Approximate values: calculated results with some random noise added.

Question: For diffusion of copper-site vanadium via copper vacancies in fcc copper, what is the impurity-vacancy binding energy (positive for attraction) in approximate r²SCAN? Answer: -0.07 eV.
The approximate r²SCAN data give the impurity-vacancy binding energy (positive for attraction) for Zn migration by the vacancy mechanism in W (Im-3m, bcc, on W's site, paired with a vacancy of W) as about 0.26 eV.
Result for diffusion of niobium-site silver via niobium vacancies in bcc niobium, approximate r²SCAN level, impurity-vacancy binding energy (positive for attraction): 0.20 eV.
Here the impurity-vacancy binding energy (positive for attraction) for Ta migration by the vacancy mechanism in Ti (P63/mmc, hcp, on Ti's site, paired with a vacancy of Ti) is given by approximate r²SCAN as about 0.0 eV.
The approximate r²SCAN number for the impurity-vacancy binding energy (positive for attraction) of Ta migration by the vacancy mechanism in Mo (Im-3m, bcc, on Mo's site, paired with a vacancy of Mo) is about 0.1 eV.
In the approximate r²SCAN description of diffusion of rhodium-site copper via rhodium vacancies in fcc rhodium, the impurity-vacancy binding energy (positive for attraction) is about 0.03 eV.
If you need the impurity-vacancy binding energy (positive for attraction) for diffusion of tantalum-site chromium via tantalum vacancies in bcc tantalum, approximate r²SCAN gives 0.3 eV.
The short answer is that the approximate r²SCAN impurity-vacancy binding energy (positive for attraction) for Si migration by the vacancy mechanism in Nb (Im-3m, bcc, on Nb's site, paired with a vacancy of Nb) is about 0.61 eV.
The value we adopt for the approximate r²SCAN impurity-vacancy binding energy (positive for attraction) of Ru migration by the vacancy mechanism in Ir (Fm-3m, fcc, on Ir's site, paired with a vacancy of Ir) is -0.02 eV.
This section concerns diffusion of rhodium-site indium via rhodium vacancies in fcc rhodium, whose impurity-vacancy binding energy (positive for attraction) in approximate r²SCAN is 0.2 eV.
Evaluating the impurity-vacancy binding energy (positive for attraction) for diffusion of titanium-site platinum via titanium vacancies in hcp titanium with approximate r²SCAN gives 0.2 eV.
The approximate r²SCAN result for the impurity-vacancy binding energy (positive for attraction) of diffusion of silver-site tungsten via silver vacancies in fcc silver (remark: The lowest form has the vacancy as far from the guest as the definition allows, so they may repel, and be kept together only by the definition) is about 0.0 eV.
The approximate r²SCAN value of the impurity-vacancy binding energy (positive for attraction) for diffusion of nickel-site silver via nickel vacancies in fcc nickel is 0.3 eV.
The approximate r²SCAN number for the impurity-vacancy binding energy (positive for attraction) of diffusion of tantalum-site germanium via tantalum vacancies in bcc tantalum is 0.52 eV.
Approximate r²SCAN | diffusion of silver-site titanium via silver vacancies in fcc silver | impurity-vacancy binding energy (positive for attraction) | 0.0 eV
If you need the impurity-vacancy binding energy (positive for attraction) for Re migration by the vacancy mechanism in Ir (Fm-3m, fcc, on Ir's site, paired with a vacancy of Ir), approximate r²SCAN gives about 0.01 eV.
